Learned estimates of DFT results for known or invented materials (not calculations).

Compound	Method	Remark	Static dielectric constant ε_0
melt-quenched amorphous (GeO2)0.864(In2O3)0.091(B2O3)0.045	ML-r2SCAN meta-GGA	a learned potential made the glass	7.34
melt-quenched amorphous Al0.62P0.38O1.586N0.196	ML-r2SCAN meta-GGA	a learned potential made the glass	6.56
amorphous Hf55Ti25B20 oxide	ML-r2SCAN meta-GGA	a learned potential made the glass	17.6
melt-quenched amorphous Ta37As19Te28Se16 (at.%)	ML-r2SCAN meta-GGA	a learned potential made the glass	19.1
melt-quenched amorphous (TiO2)0.592(Al2O3)0.268(La2O3)0.141	ML-r2SCAN meta-GGA	a learned potential made the glass	18.9
melt-quenched amorphous Ge13Si26Te61 (at.%)	ML-r2SCAN meta-GGA	a learned potential made the glass	13.1
melt-quenched amorphous (Al2O3)0.25(HfO2)0.325(MgO)0.225(TiO2)0.2	ML-r2SCAN meta-GGA	a learned potential made the glass	14.3
amorphous B63Ga37 oxide	ML-r2SCAN meta-GGA	a learned potential made the glass	6.08
amorphous Si35B33Al32 oxide	ML-r2SCAN meta-GGA	a learned potential made the glass	4.64
amorphous Al43Hf39Ag18 oxynitride with 30% N	ML-r2SCAN meta-GGA	a learned potential made the glass	16.0
melt-quenched amorphous (Ta2O5)0.538(SiO2)0.246(TiO2)0.215	ML-r2SCAN meta-GGA	a learned potential made the glass	16.0
melt-quenched amorphous (SnO2)0.773(Al2O3)0.172(Ga2O3)0.055	ML-r2SCAN meta-GGA	a learned potential made the glass	13.0
amorphous Ge19Si9Te72	ML-r2SCAN meta-GGA	a learned potential made the glass	21.6
melt-quenched amorphous (Al2O3)0.528(ZrO2)0.4(In2O3)0.072	ML-r2SCAN meta-GGA	a learned potential made the glass	12.7
melt-quenched amorphous (SiO2)0.527(Al2O3)0.216(La2O3)0.135(ZrO2)0.122	ML-r2SCAN meta-GGA	a learned potential made the glass	10.4
melt-quenched amorphous (Al2O3)0.89(Ta2O5)0.07(Nb2O5)0.04	ML-r2SCAN meta-GGA	a learned potential made the glass	9.8
amorphous Hf66Co27La7 oxide	ML-r2SCAN meta-GGA	a learned potential made the glass	19.0
amorphous Sn82Al13Zn5 oxide	ML-r2SCAN meta-GGA	a learned potential made the glass	14.1
amorphous Al51Ba27Nb22 oxide	ML-r2SCAN meta-GGA	a learned potential made the glass	11.6
melt-quenched amorphous Si0.82La0.13B0.05O1.611N0.199	ML-r2SCAN meta-GGA	a learned potential made the glass	6.49
amorphous In54Mg24Ga16Zr6 oxide	ML-r2SCAN meta-GGA	a learned potential made the glass	14.7
melt-quenched amorphous (Ga2O3)0.316(SnO2)0.539(SiO2)0.145	ML-r2SCAN meta-GGA	a learned potential made the glass	12.0
amorphous Sn71W15Sb14 oxide	ML-r2SCAN meta-GGA	a learned potential made the glass	14.4
melt-quenched amorphous Si0.71B0.29O1.515N0.226	ML-r2SCAN meta-GGA	a learned potential made the glass	4.01